# Machine-learning estimates

Formula	Symmetry	Functional	Highest longitudinal phonon frequency at gamma [cm-1]
tetragonal CaAuF4	I4/mcm	ML-r²SCAN	503
LaMgSbO	P4/nmm	ML-r²SCAN	468
monoclinic Tl2SbAsF12	Cc	ML-r²SCAN	727
orthorhombic Ba2CuInS4	C222	ML-r2SCAN+rVV10	350
Rb2BaSr5SiTe9	Cc	ML-r2SCAN+rVV10	323
orthorhombic Ba6Y3Lu2GaSe15	Pccm	ML-r2SCAN+rVV10	274
orthorhombic Ag2GeCS4	Pmn21	ML-r2SCAN+rVV10	1068
monoclinic SrSb2B4O12	C2/c	ML-r²SCAN	1507
tetragonal Ca4Bi2O	I4mm	ML-r2SCAN+rVV10	373
CaTi2SnS6	Amm2	ML-r²SCAN	421
trigonal Ag6Sn2GeTe3Se6	P31	ML-r2SCAN+rVV10	264
tetragonal RaSr3Sb2O	I4mm	ML-r2SCAN+rVV10	315
monoclinic Pb2MgBr6	C2/m	ML-r2SCAN+rVV10	267
BaAg2SnF8	P2/m	ML-r²SCAN	572
tetragonal Rh3Sb2O9	P4bm	ML-r2SCAN+U+rVV10	739
orthorhombic protactinium(V) oxide	Cmcm	ML-r²SCAN	773